# Output of a DFT surrogate for materials that may not exist (not simulated directly)

YNbO4 (C2/c), W on the Nb site; ML-r²SCAN with HSE06 band edges (remark: further charges may be stable); (0/-1) CTL above the VBM: 4.70 eV
Zn4Te3Se (Pmn2_1), Te on the Se site; ML-r²SCAN with HSE06 band edges (remark: further charges may be stable); (0/-1) CTL above the VBM: 2.24 eV
MgSiAsP (I212121), interstitial As; ML-r²SCAN with HSE06 band edges (remark: further charges may be stable); (0/-1) CTL above the VBM: 1.25 eV
YScO3 (Ibca), Mg on Y's site; ML-r²SCAN with HSE06 band edges (remark: further charges may be stable); (0/-1) CTL above the VBM: 1.15 eV
CaH2As2O7 (C2/c), Li on Ca's site; ML-r²SCAN with HSE06 band edges (remark: further charges may be stable); (0/-1) CTL above the VBM: 2.16 eV
Ga2GeSe (I-42d), Sb on the Se site; ML-HSE06 (remark: further charges may be stable); (0/-1) CTL above the VBM: 0.03 eV
Li2HfSe3 (C2/m), Be on the Hf site; ML-HSE06 (remark: further charges may be stable); (0/-1) CTL above the VBM: 0.32 eV
YSbO4 (P2/c), Sb on the Y site; ML-DD-RSH-CAM (remark: further charges may be stable); (0/-1) CTL above the VBM: 5.39 eV
Zn6Si11Sn6Sb3As13 (P4/mmm), Sb vacancy; ML-HSE06 (remark: further charges may be stable); (0/-1) CTL above the VBM: 0.06 eV
Rh2Ge3Se3 (R-3), N on the Se site; ML-HSE06 (remark: further charges may be stable); (0/-1) CTL above the VBM: 0.03 eV
ZnP2S6 (C2/c), Li on the Zn site; ML-HSE06 (remark: further charges may be stable); (0/-1) CTL above the VBM: 0.44 eV
YOF (R-3m), vanadium on the Y site; ML-r²SCAN with HSE06 band edges (remark: further charges may be stable); (0/-1) CTL above the VBM: 4.66 eV
HfGe2O6 (C2/c), Ti on the Hf site; ML-r²SCAN with HSE06 band edges (remark: further charges may be stable); (0/-1) CTL above the VBM: 4.62 eV
FeGeOS (Pca2_1), F on the O site; ML-HSE06 (remark: further charges may be stable); (0/-1) CTL above the VBM: 1.39 eV
ZnMo2O7 (P2_1), N on the O site; ML-r²SCAN with HSE06 band edges (remark: further charges may be stable); (0/-1) CTL above the VBM: 2.07 eV
CsBiMgSe3 (P2_1/m), Bi on the Cs site; ML-r²SCAN with HSE06 band edges (remark: further charges may be stable); (0/-1) CTL above the VBM: 1.89 eV